HfRhAl2 (space group Cmcm)
functional: ML-DFT (r2SCAN)
elastic stiffness C33: 214 GPa

Ni2Pd4Pt4Rh3 (space group P4/mmm)
functional: ML-DFT (r2SCAN)
elastic stiffness C33: 291 GPa